Estimates for ideal, clean interfaces

ScF3(100)/NdOCl(001) interface
functional: ML-predicted r²SCAN+rVV10
work of separation: 0.78 J/m²

Ru(0001)/PrMg(111) interface
functional: ML-predicted r²SCAN+rVV10
work of separation: 3.58 J/m²

SrGa2Te4(010)/BAs(111)B interface
functional: ML-predicted r²SCAN+rVV10
work of separation: 0.63 J/m²

WC(10-11)/As(0001) interface
functional: ML-predicted r²SCAN+rVV10
work of separation: 2.14 J/m²

P63/mmc Re(10-10) on C2/c LaNbO4(110)
functional: ML-predicted r²SCAN+rVV10
remark: this method failed a lab check: work of separation
work of separation: 1.27 J/m²

hexagonal GaN(0001)A/BP(111)B interface
functional: ML-predicted r²SCAN+rVV10
work of separation: 4.4 J/m²

C2/m Y2Si2O7(110) on R-3c Al6Ge5(11-20)
functional: ML-predicted r²SCAN+rVV10
work of separation: 1.32 J/m²

SnSe2(0001)/CaTe(100) interface
functional: ML-predicted r²SCAN+rVV10
work of separation: 0.31 J/m²